Approximate values from a learned model for real and hypothetical materials (not calculations):

We ran ML-RPBE on Pu3Ni2Cl (10-12) (P-3m1) and found that its DFT (RPBE) adsorption energy for N* is -1.3 eV.

We ran ML-RPBE on InSe3 (0001) (R-3m) and found that its DFT (RPBE) adsorption energy for C* is 4.3 eV.

We ran an ML model of the study of adsorption in HSE06 (starting from r²SCAN's structures) on Si4Fe (231) (I4/m) and found that its energy of adsorption of OH from the Heyd–Scuseria–Ernzerhof (HSE06) functional is -0.9 eV.

We ran ML-RPBE on La2ZrSe5 (100) (Pnma) and found that its DFT (RPBE) adsorption energy for H* is 0.8 eV.

When Ba3Pd2S (111) (Cmmm) is calculated with ML-r2SCAN, the H adsorption energy (r2SCAN) is -0.4 eV.

When Li6MoO6 (11-26) (R-3) is calculated with an ML model of the study of adsorption in HSE06 (starting from r²SCAN's structures), the H adsorption energy (HSE06) is -0.7 eV.

When Ca9Si3Ge9Ir8Pt3 (110) (F-43m) is calculated with ML-RPBE, the DFT (RPBE) adsorption energy for H* is -0.7 eV.

When BaAl2Te4 (151) (P2/m) is calculated with an ML model of the study of adsorption in HSE06 (starting from r²SCAN's structures), the energy of adsorption of OH from the Heyd–Scuseria–Ernzerhof (HSE06) functional is 0.0 eV.

We ran an ML model of the study of adsorption in HSE06 (starting from r²SCAN's structures) on the (11-20) surface of Gd3NiInO7 (P63) and found that its energy of adsorption of H2O from the Heyd–Scuseria–Ernzerhof (HSE06) functional is -1.1 eV.

We ran ML-r2SCAN on the (151) surface of BiMn2Se4 (Cmcm) and found that its E_ads of OH (r2SCAN) is 0.3 eV.

When Ge2B2O7 (10-1) (C2/m) is calculated with ML-r2SCAN, the H adsorption energy (r2SCAN) is 0.4 eV.

We ran an ML model of the study of adsorption in HSE06+D4 (starting from r²SCAN's structures) on Au4InSb (112) (Cm) and found that its sulfur adsorption energy E_ads at the HSE06-D4 level is -0.4 eV.

We ran ML-RPBE on CrNi2 (311) (Cmmm) and found that its DFT (RPBE) adsorption energy for H* is -0.6 eV.

We ran ML-RPBE on Mg4Al5 (0001) (P63/mmc) and found that its RPBE adsorption energy of CO is -0.4 eV.

We ran ML-RPBE on Y4ZnS3 (001) (I4/mmm) and found that its DFT (RPBE) adsorption energy for H* is -0.2 eV.

We ran an ML model of the study of adsorption in HSE06 (starting from r²SCAN's structures) on CoNiGe2 (102) (P4/mmm) and found that its H adsorption energy (HSE06) is -0.1 eV.

When CrRu3 (110) (Cmcm) is calculated with ML-RPBE, the DFT (RPBE) adsorption energy for O* is -0.7 eV.

We ran ML-RPBE on τ-Ni21B6Sb2 (100) and found that its RPBE adsorption energy of OH is -0.5 eV.

When PdV2S6 (001) (C2/m) is calculated with an ML model of the study of adsorption in HSE06 (starting from r²SCAN+rVV10's structures), the O adsorption energy (HSE06) is 2.2 eV.

We ran ML-BEEF-vdW, on RPBE's structures on TcAs2 (110) (Pmmn) and found that its adsorption energy ΔE_H calculated with the BEEF-vdW functional is 0.0 eV.

We ran ML-r2SCAN on UTiFe2H6 (102) (Amm2) and found that its S adsorption energy (r2SCAN) is -2.5 eV.

When YMg4Ga4Ge4Pt2 (001) (C2/m) is calculated with ML-RPBE, the DFT (RPBE) adsorption energy for N* is 0.4 eV.

When the (20-21) surface of Y5Nb12Ga4As3 (P63/mmc) is calculated with ML-BEEF-vdW, on RPBE's structures, the adsorption energy ΔE_O calculated with the BEEF-vdW functional is -3.2 eV.

When Zr2TiGeO8 (001) (P2) is calculated with an ML model of the study of adsorption in HSE06 (starting from r²SCAN's structures), the H adsorption energy (HSE06) is 0.0 eV.